Machine-learning estimates, not calculations

* TiSi2(111) (Fddd)/CoAl(110) (Pm-3m): estimated r2SCAN+rVV10 work of separation (WoS) 3.38 J m⁻²
* MnTiO3(01-12) (R-3)/TlCl(100) (Pm-3m): estimated r2SCAN+rVV10 work of separation (WoS) 0.38 J m⁻²
* HfSi(210) (Pnma)/Zn2PN3(100) (Cmc21): estimated r2SCAN+rVV10 (remark: this method failed a lab check: work of separation) work of separation (WoS) 2 J m⁻²
* Cu3TaTe4(100) (P-43m)/InGaAs2(001) (P-4m2) [zincblende (100)]: estimated r2SCAN+rVV10 work of separation (WoS) 0.87 J m⁻²
* I4/mmm SrGa4(103) on P63/mmc LaSeF(10-10): estimated r2SCAN+rVV10 (remark: this method failed a lab check: work of separation) work of separation (WoS) 0.55 J m⁻²
* Bi(0001) (R-3m)/ScSe(100) (Fm-3m): estimated r2SCAN+rVV10 work of separation (WoS) 0.6 J m⁻²
* P6/mmm NbB2(0001) on Pm-3m SrHg(111): estimated r2SCAN+rVV10 work of separation (WoS) 2.42 J m⁻²
* MgF2(101) (P42/mnm)/CsICl2(01-12) (R-3m): estimated r2SCAN+rVV10 work of separation (WoS) 0.27 J m⁻²
* Ag(111) on KBr(001) (rock salt structure): estimated r2SCAN+rVV10 (remark: this method failed a lab check: a work of adhesion's change between two substrates) interfacial cleavage energy 0.38 J m⁻²
* Au(111) (Fm-3m)/Ba3SnO(110) (Pm-3m): estimated r2SCAN+rVV10 work of separation (WoS) 1.28 J m⁻²
* CaWO4(001) (I41/a)/Ca3Ti2O7(100) (Cmc21): estimated r2SCAN+rVV10 work of separation (WoS) 1.34 J m⁻²
* Pm-3m Pd3Sn(111) on P-62m Pd2Si(0001): estimated r2SCAN+rVV10 work of separation (WoS) 2.79 J m⁻²